Values estimated by a neural network for real and hypothetical materials (not simulated directly):

When P-62m CaAgAs(0001) on Fd-3m Si(110), fit 3 is calculated with ML-r2SCAN+rVV10 with HSE06 band edges, the valence-band edge of CaAgAs above that of Si is 0.8 eV.
We ran ML-DFT (r2SCAN) on AcSc6Mo6O23 (R-3m) and found that its ΔEf is -2.9 eV per atom.
We ran ML-r2SCAN+U+rVV10 on CsFeAg2PdCl14 (P-1) and found that its me* is 4 m0.
We ran ML-r2SCAN+rVV10 with HSE06 band edges on the CaCd2P2(10-11)/monoclinic ZrO2(110) heterojunction and found that its valence-band edge of CaCd2P2 above that of ZrO2 is 3.2 eV.
When a Ca vacancy defect (Vac_Ca) in CaGeSe2 (Pmc21) is calculated with ML-hybrid DFT (HSE06) (remark: further charges may be stable), the acceptor level (0/-) above Ev is 0.0 eV.
We ran ML-DFT (r2SCAN) on a neutral Rh vacancy in FeCo4Rh3 (P-6m2) (Rh-rich) and found that its formation enthalpy is 1.6 eV.
We ran ML-r2SCAN+rVV10 on the (111) surface plane of ZrTe2 (Pnma) and found that its work function is 4.9 eV.
When N incorporated on the O sublattice (N_O) in ScBO3 (R-3c) is calculated with ML-hybrid DFT (HSE06) (remark: further charges may be stable), the acceptor level (0/-) above Ev is 2.9 eV.
We ran ML-r2SCAN+rVV10 on monolayer PtS2 on Ti(0001) and found that its work per unit area to rigidly separate the interface is 5.7 J m-2.
We ran ML-HSE06 with spin–orbit coupling on Cd0.1875Hg0.8125S/In0.3125Al0.6875As on GaAs(001) (remark: this method failed a lab check) and found that its conduction-band edge of In0.3125Al0.6875As above that of Cd0.1875Hg0.8125S is 1.5 eV.
We ran ML-G0W0 with spin-orbit coupling on TeMo2O8 (P-3m1) and found that its estimated band gap is 3.5 eV.
When Li9Be2SnF15 (Fddd) is calculated with ML-DFT (r2SCAN), the hole effective mass mp* is 6 m0.
When C2H8N4O6Zn (P-1) is calculated with ML-DFT (r2SCAN), the ΔEf is -0.7 eV per atom.
We ran ML-r2SCAN with hybrid band edges on the InP–a-Sn0.6Hf0.4O1.4 interface (remark: a learned potential made the glass; this method failed a lab check) and found that its conduction band offset (CBO, Sn0.6Hf0.4O1.4 minus InP) is 0.7 eV.
When HfGeS3 (R3m) is calculated with ML-r2SCAN+D4, the estimated band gap is 0.9 eV.
When GeSb2Te4(0001) contacted by LaGa2(10-12) is calculated with ML-r2SCAN+rVV10 with HSE06 band edges (remark: this method failed a lab check), the φBn is -0.1 eV.